Note: every value here is a machine-learned estimate of the named method's result; none was calculated or measured. Some random noise has been added.

The estimated hybrid DFT (HSE06) functional places the association energy for neutral defects (positive = bound) for a defect pair of a platinum-for-germanium substitution and a strontium-for-germanium substitution in zinc blende SiGe (an ordered alloy) at 1.2 eV.
According to estimated hybrid DFT (HSE06), the binding energy Eb (neutral defects, energy released on pairing) for chromium at an interstitial site neighboring vanadium at an interstitial site in Si equals 1.4 eV.
When the B-Li pair (B$_\text{Si}$–Li$_\text{i}$) in zinc blende SiGe (alloy with ordered site occupancy) is treated with estimated hybrid DFT (HSE06), the complex binding energy (neutral defects, > 0 is attractive) is 1.2 eV.
Property: binding energy of the complex (neutral pair from neutral constituents, energy cost of separating the pair); system: Y on Ge's site next to interstitial Ti in diamond-cubic Ge (Fd-3m); estimated hybrid DFT (HSE06) value: about 1.9 eV.
Method: estimated hybrid DFT (HSE06); property: attachment energy (one extra neutral interstitial joining a neutral cluster, positive if bound); structure: diamond cubic Si (Fd-3m) containing one Al atom in an interstitial position attached to the vacancy-dopant cluster C2V; value: 6.5 eV.
The entry for Sb at a substitutional site next to Sb at a substitutional site in diamond cubic elemental silicon (Fd-3m) records the estimated hybrid DFT (HSE06) E_bind (neutral defects, positive = bound) as 0.1 eV.
Based on estimated hybrid DFT (HSE06), the binding energy (neutral defects, positive means attraction) for O on Ge's site next to interstitial Mo in diamond-cubic Ge (Fd-3m) is estimated at about 2.4 eV.
If estimated hybrid DFT (HSE06) is used for the Ru_Ge–Hfᵢ pair in α-germanium, the resulting binding energy Eb for neutral defects (positive = bound) is 1.7 eV.
In estimated hybrid DFT (HSE06), the binding energy (positive if they attract) (between neutral defects) associated with F on Si's site next to vanadium on Si's site in diamond cubic Si (Fd-3m) is about 2.2 eV.
Note on a vacancy with two Zn on neighbouring lattice sites in diamond-cubic Ge (Fd-3m) after capturing an interstitial Mo atom (remark: all defects neutral): binding energy of the added interstitial with estimated hybrid DFT (HSE06) is about 2.3 eV.
With the estimated hybrid DFT (HSE06) functional, the binding energy for neutral pair from neutral constituents (positive if bound) for the complex formed by gold at an interstitial site and chromium at an interstitial site (Au_{i}–Cr_{i}) in Ge works out to 0.6 eV.
